According to ML-r2SCAN, FeTiMo (Imma, No. 74) has a plasma frequency of 3.1 eV.
According to ML-r2SCAN, Mn4ZrB2 (Cmmm, No. 65) has a plasma frequency of 3.2 eV.
According to ML-r2SCAN, Sc6Co2Rh (Immm) has a plasma frequency of 1.6 eV.
According to ML-r2SCAN, Fe9Ge2As (P63/mmc) has a plasma frequency of 3.8 eV.
According to ML-r2SCAN, Ni2Sc2AsP (P4mm) has a plasma frequency of 2.5 eV.
According to ML-r2SCAN+rVV10, BiLa4Se2P (P2/m, No. 10) has a plasma frequency of 3.3 eV.
According to ML-r2SCAN, CuTc2U (P4/mmm, No. 123) has a plasma frequency of 4.8 eV.
According to ML-r2SCAN, Al2Pt6Cu (Fmmm, No. 69) has a plasma frequency of 6.2 eV.
At the ML-r2SCAN level, RhRuMnTi (Pc, No. 7) shows a plasma frequency of 3.0 eV.
At the ML-r2SCAN level, Zn2SnRu3 (P4/mmm, No. 123) shows a plasma frequency of 6.1 eV.
At the ML-r2SCAN level, In2Mn2La (Amm2, No. 38) shows a plasma frequency of 2.1 eV.
According to ML-r2SCAN, SnIrMn3 (P213, No. 198) has a plasma frequency of 2.0 eV.
At the ML-r2SCAN level, ZnMn2Ni8 (C2/m) shows a plasma frequency of 3.8 eV.
According to ML-r2SCAN, Sc2Rh5OSi2 (P4/mbm) has a plasma frequency of 3.2 eV.
According to ML-r2SCAN, RhNi15Ge4 (P63/mmc, No. 194) has a plasma frequency of 2.5 eV.
According to ML-r2SCAN, PtPd2Y3 (P4/mmm, No. 123) has a plasma frequency of 6.0 eV.
At the ML-r2SCAN level, SnHg2Gd (P4/mmm, No. 123) shows a plasma frequency of 5.2 eV.
At the ML-r2SCAN level, Hf9Zn6InP2Pd3Rh6 (Fmmm) shows a plasma frequency of 2.6 eV.
According to ML-r2SCAN, Ni3P (P4/mmm, No. 123) has a plasma frequency of 4.4 eV.
At the ML-r2SCAN+rVV10 level, NbZrSe4 (P2/m, No. 10) shows a plasma frequency of 3.3 eV.
According to ML-r2SCAN, Rh2MnTi3 (P4/mmm, No. 123) has a plasma frequency of 4.0 eV.
At the ML-r2SCAN level, Ir3Ga7V3Ti2Ca6 (P4/mmm, No. 123) shows a plasma frequency of 2.3 eV.
According to ML-r2SCAN, Ru4NiY5 (P4/mmm, No. 123) has a plasma frequency of 5.3 eV.
At the ML-r2SCAN level, PtTa2 (Fmmm, No. 69) shows a plasma frequency of 5.9 eV.
At the ML-r2SCAN+rVV10 level, Ga2Zn3Mn3Sb6 (R-3, No. 148) shows a plasma frequency of 1.8 eV.
According to ML-r2SCAN, ZnPd4Zr5 (P4/mmm, No. 123) has a plasma frequency of 4.5 eV.
At the ML-r2SCAN level, Pd4IrSc2La3 (P2/m, No. 10) shows a plasma frequency of 2.9 eV.
At the ML-r2SCAN level, Co4AgAl5 (P4/mmm) shows a plasma frequency of 3.9 eV.
At the ML-r2SCAN level, Ca3Nd3N (Fd-3m, No. 227) shows a plasma frequency of 1.3 eV.
At the ML-r2SCAN level, AgMgCe (Pmmm, No. 47) shows a plasma frequency of 3.1 eV.
At the ML-r2SCAN+rVV10 level, La6SbSe2S3 (C2/m) shows a plasma frequency of 3.2 eV.
At the ML-r2SCAN level, Ni3La (P63/mmc, No. 194) shows a plasma frequency of 2.7 eV.